According to ML-r2SCAN+rVV10, CaAgBSe<sub>3</sub> (space group P2<sub>1</sub>/m) has an electron density of states mass of 0.90 m_e.
According to ML-DFT (r2SCAN), Rb<sub>3</sub>KMg<sub>2</sub>Si<sub>2</sub> (space group Pm) has an electron density of states mass of 0.44 m_e.
According to ML-r2SCAN+rVV10, KGdSe4 (space group P4/nbm) has an electron density of states mass of 2.33 m_e.
According to ML-r2SCAN+rVV10, Sr<sub>2</sub>MgSnSe<sub>5</sub> (space group Cmc2<sub>1</sub>) has an electron density of states mass of 0.240 m_e.
According to ML-r2SCAN+U+rVV10, VCrInWI<sub>2</sub>Cl<sub>8</sub> (space group P312) has an electron density of states mass of 4.9 m_e.
At the ML-r2SCAN+rVV10 level, Li<sub>3</sub>AgF<sub>4</sub> (space group P-1) shows an electron density of states mass of 0.76 m_e.
At the ML-DFT (r2SCAN) level, Al<sub>2</sub>SeF<sub>4</sub> (space group Cmmm) shows an electron density of states mass of 0.54 m_e.
At the ML-DFT (r2SCAN) level, Mg<sub>16</sub>Po<sub>4</sub>Se<sub>9</sub>S<sub>3</sub> (space group P-6m2) shows an electron density of states mass of 0.233 m_e.
According to ML-r2SCAN+rVV10, Ca<sub>2</sub>MnSe<sub>3</sub> (space group Pnma) has an electron density of states mass of 0.90 m_e.
According to ML-r2SCAN+rVV10, indium trifluoride (InF<sub>3</sub>) (space group C2/m) has an electron density of states mass of 0.56 m_e.
At the ML-r2SCAN+rVV10 level, C<sub>10</sub>H<sub>13</sub>N<sub>5</sub>OSe (space group C2) shows an electron density of states mass of 6.4 m_e.
According to ML-r2SCAN+rVV10, BiSeO (space group P1) has an electron density of states mass of 0.78 m_e.